All results below come from a machine-learned surrogate that estimates what the named method would give; none is a calculation or measurement. Some random noise has been added.

In the case of zinc at an interstitial site held at the dopant-decorated vacancy Sn4V in silicon, the interstitial binding energy (relative to the existing neutral cluster and a distant neutral interstitial, positive if bound) from estimated DFT-HSE06 is 2.2 eV.
If estimated DFT-HSE06 is used for the B_W substitutional defect paired with an extra ruthenium atom on the monolayer at nearest-neighbour distance in single-layer WS2, the resulting pair dissociation energy (energy needed to split the neutral pair into isolated neutral defects) is 4.89 eV.
The value we adopt for the estimated DFT-HSE06 binding energy Eb (> 0 is attractive) for neutral defects of a complex of interstitial Ag and an Ag-on-Al substitution in θ-Al2O3 (C2/m) is about 5.5 eV.
Our estimated r²SCAN+rVV10 estimate of the relaxed separation work (lower of the values for leaving the impurity on the film or on the substrate) for the Mo(110)/SrO-terminated SrTiO3(001) interface after the addition of 6.6 atoms of hydrogen per square nanometre (remark: this method failed a lab check: a work of adhesion's change between two substrates) is 0.8 J/m².
[estimated r²SCAN+rVV10] The relaxed film-substrate work of separation for the Mo(110)/quartz-type SiO2(0001) interface after the addition of 0.36 ML of nitrogen (remark: this method failed a lab check: a work of adhesion's change between two substrates) is 0.3 J/m².
The estimated DFT-HSE06 binding energy (positive if they attract) (between neutral defects) for a pair made of scandium at the gallium position and a manganese interstitial defect in zinc blende gallium antimonide (F-43m) is 1.05 eV.
Q: What is the estimated DFT-r2SCAN interfacial dopant segregation energy for boron on the Si sublattice at the interface of NiSi2 (fluorite type) on Si(110) (remark: an idealized interface)? A: -0.9 eV.
Estimated r²SCAN+rVV10 puts the relaxed interfacial work of separation for V2C(111) coated with Sr(111), with oxygen impurities at 1.0e15 cm⁻² at the boundary (remark: this method has passed no lab check, and failed one on pairs that react) at about 2.0 J/m².
Estimated DFT-r2SCAN puts the bulk-to-interface segregation energy for boron substituting for Si sitting between the Hf2Au film and the SiGe(110) surface (remark: an idealized interface) at about -1.66 eV.
Estimated DFT-r2SCAN | an overlayer of Pd(111) on MoB(112) with a sheet density of 2.6e14 titanium atoms per cm² at the buried interface (remark: not checked against measurements) | relaxed adhesion energy (work per area to split the interface, minimized over which surface keeps the impurity) | 3.3 J/m²
In estimated DFT-HSE06, the total binding energy associated with a vacant site bordered by three As and one Be in substitutional positions in diamond-cubic Ge (remark: all defects neutral) is 5.58 eV.
Applied to an interstitial hafnium atom next to an interstitial cobalt atom in theta-aluminum(III) oxide, estimated DFT-HSE06 gives the binding energy E_b (isolated defects minus complex) for neutral pair from neutral constituents as 2.3 eV.
Estimated DFT-HSE06 binding energy (positive if they attract) (between neutral defects) for a substitutional tin dopant adjacent to an iron interstitial defect in germanium: about 0.4 eV.
The estimated r²SCAN+rVV10 relaxed separation work (lower of the values for leaving the impurity on the film or on the substrate) for Rh(001) on ZnAl2O4(001) with fluorine at a coverage of 2/3 ML between them (remark: this method failed a lab check: a work of adhesion's change between two substrates) is 0.8 J/m².
In estimated DFT-r2SCAN, the segregation energy per dopant atom associated with one platinum atom in an interstitial position at an interface site in the Hf3Si2 (U3Si2 type)/Si(001) stack (remark: an idealized interface) is -2.52 eV.
If estimated DFT-r2SCAN is used for a single manganese interstitial at the Si(110) face beneath a layer of VGe2 (CrSi2 type) (remark: an idealized interface), the resulting segregation energy (energy change on moving the dopant from inside the semiconductor to its most stable interface site) is -2.1 eV.
